## AgTaO3 (space group P-62m)
ML-r2SCAN and HSE06 results
εs: 85

## ErMgON (space group Pca21)
ML-DFT (r2SCAN) results
εs: 14

## BaW3O6(PO4)2 (space group P21/m)
ML-r2SCAN+U and HSE06 results
εs: 12

## NiTi2NbN5 (space group P21)
ML-DFT (r2SCAN) results
εs: 75

## Ba3ZnSb2O9 (space group P42/nmc)
ML-r2SCAN+U and HSE06 results
εs: 20

## Na2TcF6 (space group P-3m1)
ML-r2SCAN and HSE06 results
εs: 7

## YMgInCl6 (space group P-31c)
ML-r2SCAN and r2SCAN+rVV10 results
εs: 11

## Co5(BF4)2F4 (space group P-1)
ML-r2SCAN and HSE06 results
εs: 4.7

## BaV2O6 (space group C2/m)
ML-DFT (r2SCAN) results
εs: 13

## CuMgAl4O8 (space group C2/m)
ML-r2SCAN+U and HSE06 results
εs: 10

## Pr2Zr2O7 (space group Fd-3m)
ML-r2SCANh results
εs: 30

## ZnInGaO4 (space group Cmcm)
ML-r2SCAN+U and HSE06 results
εs: 12